Neural-network predictions for possibly hypothetical materials

At the ML-r2SCAN+rVV10 with HSE06 band edges level, C2221 Y3TaO7(110) on P212121 BaSiO3(001) shows a valence-band edge of Y3TaO7 above that of BaSiO3 of 0.85 eV.

According to ML-r2SCAN+rVV10 with HSE06 band edges, a film of fcc Au (100) on tetragonal CaHI (001) (remark: this method failed a lab check) has an n-type barrier height of 1.56 eV.

According to ML-HSEsol, Cs2K(BF4)F2 (space group P4/nbm) has a predicted energy gap of 8.86 eV.

At the ML-r2SCAN+rVV10 level, C16H15BeN4O3P (space group P-1) shows an effective hole mass of 10.4 m_e.

At the ML-r2SCAN+rVV10 level, a-As22Si7Te71 (remark: a learned potential made the glass) shows a Young's modulus of elasticity of 18.6 GPa.

At the ML-r2SCAN+rVV10 with HSE06 band edges level, a film of fcc Al (100) on tetragonal Bi2O2Se (101) (remark: this method failed a lab check) shows an n-type barrier height of -0.58 eV.

According to ML-r2SCAN+rVV10 with HSE06 band edges, the monoclinic SrBi2O4 (100)/tetragonal CuInSe2 (110) heterojunction has a valence-band edge of SrBi2O4 above that of CuInSe2 of -1.65 eV.

According to ML-r2SCAN+rVV10, a-As18Ge9Sb7Te66 (remark: a learned potential made the glass) has a Young's modulus of elasticity of 19.9 GPa.

According to ML-r2SCAN+rVV10, SnPdF8 (space group P1) has a m_e* of 4.2 m_e.

According to ML-DFT (LDA), Ti4Cd3PbN2 (space group P-3m1) has a B_0 of 123 GPa.

At the ML-DFT (r2SCAN) level, amorphous SiO2/HfO2 with a mixed-oxide dipole layer (50% Ac, 50% Pm) (remark: a learned potential made the glass; this method failed a lab check; the HfO2 is largely crystalline) shows a ΔVt of -0.585 V.

According to ML-r2SCAN+rVV10, Tc2VGa (space group Fm-3m) has a B_0 of 257 GPa.

According to ML-r2SCAN+U+rVV10, Cs6Fe2Mo3Br3Cl19 (space group P-1) has a m_e* of 15.1 m_e.

At the ML-r2SCAN, quasi-harmonic to first order level, Nb7Mo16Se7S2 (space group R3m) shows a mean linear thermal expansion coefficient at 300 K from r2SCAN of 8.1 10⁻⁶/K.

At the ML-DFT (r2SCAN) level, a (110)-oriented Na23I8Br8F surface (space group Pm) shows a surface formation energy of 0.16 J m⁻².

At the ML-DFT (r2SCAN) level, a CuSb/Al2O3 stack (remark: a learned potential made the glass; this method failed a lab check) shows an effective workfunction Φ_eff of 4.62 eV.

According to ML-DFT (r2SCAN), amorphous Ti69S31 oxide (remark: a learned potential made the glass) has a formation energy of -2.57 eV per atom.

According to ML-DFT (r2SCAN), amorphous SiO2/HfO2 with a mixed-oxide dipole layer (50% Eu, 50% La) (remark: a learned potential made the glass; this method failed a lab check; the HfO2 is largely crystalline) has a ΔVt of -0.547 V.

At the ML-r2SCAN+U level, Li3MnV4Ni5O18 (space group P21/m) shows a m_e* of 15.9 m_e.

According to ML-r2SCAN+rVV10, Mn6Te4W2Se3S9 (space group P1) (remark: without LO-TO splitting) has a highest optical phonon frequency at Γ of 406 cm-1.

At the ML-r2SCAN+rVV10 level, a stack of two WO2F2 monolayers (remark: this method failed a lab check) shows an energy per unit area required to separate the layers of 0.350 J m⁻².

According to ML-G0W0 with spin-orbit coupling, Rb2Zn(N3)4 (space group Pca21) has a predicted energy gap of 6.85 eV.

At the ML-DFT (r2SCAN) level, the neutral V_Si defect in PtSi2 (space group Fm-3m) (in the silicon-rich limit) shows an E_f of 0.05 eV.

At the ML-r2SCAN+rVV10 level, a (110)-oriented CdAlBi2 surface (space group I-42d) shows a surface formation energy of 0.45 J m⁻².